{"formula": "Zr₃Sb/ZrO₂", "xc": "ML-r²SCAN", "remark": "a learned potential made the glass; this method failed a lab check", "EWF [eV]": 3.67}
{"formula": "BiRe/HfSiO₄, interfacial oxygen 4.5 nm⁻²", "xc": "ML-r²SCAN", "remark": "a learned potential made the glass; this method failed a lab check", "EWF [eV]": 4.72}
{"formula": "crystalline CaAlC2 on amorphous HfSiO4", "xc": "ML-r²SCAN", "remark": "a learned potential made the glass; this method failed a lab check", "EWF [eV]": 3.74}
{"formula": "CdRh/HfO₂, interfacial oxygen 7 nm⁻²", "xc": "ML-r²SCAN", "remark": "a learned potential made the glass; this method failed a lab check", "EWF [eV]": 5.36}
{"formula": "crystalline TaZrC₂/ZrO₂, interfacial oxygen 7 nm⁻²", "xc": "ML-r²SCAN", "remark": "a learned potential made the glass; this method failed a lab check", "EWF [eV]": 3.65}
{"formula": "largely disordered Ca₃Sc/HfSiO₄", "xc": "ML-r²SCAN", "remark": "a learned potential made the glass; this method failed a lab check", "EWF [eV]": 3.59}
{"formula": "CrY on amorphous SiO2", "xc": "ML-r²SCAN", "remark": "a learned potential made the glass; this method failed a lab check", "EWF [eV]": 3.19}
{"formula": "IrRh/ZrO₂, interfacial oxygen 2 nm⁻²", "xc": "ML-r²SCAN", "remark": "a learned potential made the glass; this method failed a lab check", "EWF [eV]": 5.06}
{"formula": "crystalline TcW on amorphous HfO2 with 2 O/nm² between them", "xc": "ML-r²SCAN", "remark": "a learned potential made the glass; this method failed a lab check", "EWF [eV]": 4.32}
{"formula": "largely disordered Ni3Ir on amorphous HfO2", "xc": "ML-r²SCAN", "remark": "a learned potential made the glass; this method failed a lab check", "EWF [eV]": 4.62}
{"formula": "crystalline W₃HfN₄/ZrO₂, interfacial oxygen 2 nm⁻²", "xc": "ML-r²SCAN", "remark": "a learned potential made the glass; this method failed a lab check", "EWF [eV]": 4.01}
{"formula": "AlRh/Al₂O₃, interfacial oxygen 4.5 nm⁻²", "xc": "ML-r²SCAN", "remark": "a learned potential made the glass; this method failed a lab check", "EWF [eV]": 4.85}
{"formula": "Ti3Pd on amorphous HfO2", "xc": "ML-r²SCAN", "remark": "a learned potential made the glass; this method failed a lab check", "EWF [eV]": 3.60}
{"formula": "Bi₃Cr/HfO₂", "xc": "ML-r²SCAN", "remark": "a learned potential made the glass; this method failed a lab check", "EWF [eV]": 4.30}
{"formula": "crystalline NbAlN₂/ZrO₂", "xc": "ML-r²SCAN", "remark": "a learned potential made the glass; this method failed a lab check", "EWF [eV]": 3.84}
{"formula": "crystalline VC on amorphous ZrO2 with 2 O/nm² between them", "xc": "ML-r²SCAN", "remark": "a learned potential made the glass; this method failed a lab check", "EWF [eV]": 4.05}
{"formula": "TaMn on amorphous HfO2", "xc": "ML-r²SCAN", "remark": "a learned potential made the glass; this method failed a lab check", "EWF [eV]": 3.82}
{"formula": "Sr₃La/ZrO₂", "xc": "ML-r²SCAN", "remark": "a learned potential made the glass; this method failed a lab check", "EWF [eV]": 3.55}
{"formula": "crystalline W₃YC₄/ZrO₂", "xc": "ML-r²SCAN", "remark": "a learned potential made the glass; this method failed a lab check", "EWF [eV]": 3.89}
{"formula": "CdRu/Al₂O₃, interfacial oxygen 2 nm⁻²", "xc": "ML-r²SCAN", "remark": "a learned potential made the glass; this method failed a lab check", "EWF [eV]": 4.45}
{"formula": "ReRu/Al₂O₃", "xc": "ML-r²SCAN", "remark": "a learned potential made the glass; this method failed a lab check", "EWF [eV]": 4.41}
{"formula": "ReZr/HfO₂", "xc": "ML-r²SCAN", "remark": "a learned potential made the glass; this method failed a lab check", "EWF [eV]": 3.54}
{"formula": "CaZr/ZrO₂, interfacial oxygen 4.5 nm⁻²", "xc": "ML-r²SCAN", "remark": "a learned potential made the glass; this method failed a lab check", "EWF [eV]": 3.52}
{"formula": "CoPd/HfO₂, interfacial oxygen 4.5 nm⁻²", "xc": "ML-r²SCAN", "remark": "a learned potential made the glass; this method failed a lab check", "EWF [eV]": 5.44}
{"formula": "crystalline WZr/Al₂O₃, interfacial oxygen 2 nm⁻²", "xc": "ML-r²SCAN", "remark": "a learned potential made the glass; this method failed a lab check", "EWF [eV]": 3.81}
{"formula": "crystalline Ta3Pt on amorphous Al2O3", "xc": "ML-r²SCAN", "remark": "a learned potential made the glass; this method failed a lab check", "EWF [eV]": 4.16}
{"formula": "crystalline WHfN₂/ZrO₂, interfacial oxygen 2 nm⁻²", "xc": "ML-r²SCAN", "remark": "a learned potential made the glass; this method failed a lab check", "EWF [eV]": 3.79}
{"formula": "TaAl3 on amorphous Al2O3", "xc": "ML-r²SCAN", "remark": "a learned potential made the glass; this method failed a lab check", "EWF [eV]": 3.77}
{"formula": "Mo3Ba on amorphous HfSiO4", "xc": "ML-r²SCAN", "remark": "a learned potential made the glass; this method failed a lab check", "EWF [eV]": 3.64}
{"formula": "AlIr/HfO₂", "xc": "ML-r²SCAN", "remark": "a learned potential made the glass; this method failed a lab check", "EWF [eV]": 3.96}
{"formula": "crystalline Nb₃ScN₄/HfO₂", "xc": "ML-r²SCAN", "remark": "a learned potential made the glass; this method failed a lab check", "EWF [eV]": 3.61}
{"formula": "Ru₃Sr/Al₂O₃", "xc": "ML-r²SCAN", "remark": "a learned potential made the glass; this method failed a lab check", "EWF [eV]": 3.31}